Machine-learning estimates, not calculations

compound & theory & remark & work of separation [J/m²] \\
\hline
P63/mmc Tb(0001) on P63/mmc Os(0001) & ML-predicted r2SCAN+rVV10 & - & 4.18 \\
Pnma Co2Si(100) on Pm-3m LaAlO3(110) & ML-predicted r2SCAN+rVV10 & this method failed a lab check: work of separation & 1.8 \\
rutile CoF2(101)/cubic GaN(111)B & ML-predicted r2SCAN+rVV10 & - & 1.71 \\
hexagonal WC(10-11)/tetragonal CoSn2(100) & ML-predicted r2SCAN+rVV10 & - & 2.55 \\
cubic LaRh2(111)/hexagonal AlN(0001)B & ML-predicted r2SCAN+rVV10 & this method failed a lab check: work of separation & 2.64 \\
Pnnm NiSb2(110) on P-4m2 InGaAs2(100) [zincblende (110)] & ML-predicted r2SCAN+rVV10 & this method failed a lab check: work of separation & 1.15 \\
hexagonal Sc5Si3(10-10)/tetragonal CuInS2(110) & ML-predicted r2SCAN+rVV10 & this method failed a lab check: work of separation & 2.46 \\
P63/mmc Pt2Si3(10-10) on P21/c HfO2(111) & ML-predicted r2SCAN+rVV10 & this method failed a lab check: work of separation & 1.13 \\
tetragonal FeNi(001)/orthorhombic Mo2C(101) & ML-predicted r2SCAN+rVV10 & - & 4.27 \\
orthorhombic SiSe2(010)/cubic SrZrO3(100) & ML-predicted r2SCAN+rVV10 & - & 0.42 \\
bcc V(110)/hexagonal LaCu2(0001) & ML-predicted r2SCAN+rVV10 & - & 3.64 \\
tetragonal Si3Ge(110) [diamond structure (100)]/cubic Xe(111) & ML-predicted r2SCAN+rVV10 & - & 0.17 \\
fcc Ag(110)/tetragonal K2PdCl4(100) & ML-predicted r2SCAN+rVV10 & this method failed a lab check: work of separation & 0.48 \\
TaN(11-20) (P-62m)/tetragonal LaOCl(001) & ML-predicted r2SCAN+rVV10 & this method failed a lab check: work of separation & 0.33 \\
orthorhombic VB(010)/tetragonal Cr5B3(112) & ML-predicted r2SCAN+rVV10 & - & 5.28 \\
Na(110)/W5Si3-structured W5Si3(101) & ML-predicted r2SCAN+rVV10 & this method has passed no lab check, and failed one on pairs that react & 1.5 \\